The numbers that follow are not calculations or measurements: all are machine-learned estimates of what the specified method would give. Some random noise has been added.

For Br occupying one Ge site in the first coordination shell of Li at an interstitial site in SiGe, ordered as zinc blende (the real alloy is random), estimated HSE06 gives the pair binding energy (neutral charge states, negative if unbound) as 1.0 eV.
System: the Sn(100)/YB6(111) (calcium hexaboride structure) interface with S at a coverage of 0.42 ML (remark: not checked against measurements); functional: estimated r2SCAN; impurity-modified work of separation: 0.2 J/m2.
Going by estimated r2SCAN, the interfacial dopant segregation energy for one B atom in place of a host Si atom at an interface site in the NbPtSi/Si(001) stack (remark: an idealized interface) should be about 0.1 eV.
Here the binding energy for zinc-blende ZnTe containing Ta on the Zn sublattice and one H atom in an interstitial position as nearest neighbours (remark: all defects neutral) is given by estimated HSE06 as 2.0 eV.
The short answer is that the estimated HSE06 pair binding energy (energy of the isolated neutral defects minus that of the neutral pair) for a pair of adjacent defects in monolayer MoTe2 comprising the Nb-on-Te substitution and In occupying one Te site is about 1.04 eV.
For Ag(111) bonded to α-MoB-type MoB(110) with 0.20 ML of Ti in between (remark: this method has passed no lab check, and failed one on pairs that react), the estimated r2SCAN+rVV10 impurity-modified work of separation is 2.24 J/m².
Estimated HSE06 predicts the interstitial binding energy (relative to the existing neutral cluster and a distant neutral interstitial, positive if bound) for Ag at an interstitial site bound to the InV complex in Si to be about 3.6 eV.
In the case of the first-neighbour pair formed by a single Se atom replacing O and a single Se atom replacing O in MgO, the pair binding strength (energy by which the neutral pair lies below its separate neutral constituents) from estimated HSE06 is about -0.2 eV.
The pair stabilization energy (energy saved by combining two neutral defects into a neutral complex) obtained with estimated HSE06 for the Nb_i defect paired with the F_i defect at nearest-neighbour distance in hafnon, HfSiO4 is 5.78 eV.
Property: pair dissociation energy (energy needed to split the neutral pair into isolated neutral defects); system: an interstitial Pd atom paired with a single Nb atom replacing Ca at nearest-neighbour distance in fluorite CaF2; estimated HSE06 value: about 2.0 eV.
For a system consisting of substitutional Bi at the interface between Sc3Si5 and SiGe(110) (remark: an idealized interface), the estimated r2SCAN dopant segregation energy (best interface site relative to the semiconductor interior, negative if the interface is preferred) is -1.81 eV.
Note on the defect in germanium made by adding interstitial Li to a vacancy with three S on neighbouring lattice sites: sequential binding energy (energy with which the preformed neutral cluster holds one further neutral interstitial) with estimated HSE06 is 2.3 eV.
The defect-pair binding energy (all species neutral, positive for attraction) obtained with estimated HSE06 for the nearest-neighbour pair of the Re-on-W substitution and Au at a site normally held by W in bulk 2H-WS2 is 0.7 eV.
Checked the estimated HSE06 neutral binding energy (referenced to the two isolated neutral defects, positive if pairing is favoured) for the first-neighbour pair formed by Mg at a site normally held by Si and Sc at a site normally held by Ge in SiGe (F-43m) and got 1.7 eV.
[estimated HSE06] The binding energy for the 1NN complex of Ni at an interstitial site with the Zr-on-Al substitution in Al2O3 (R-3c) (remark: all defects neutral) is about 0.8 eV.
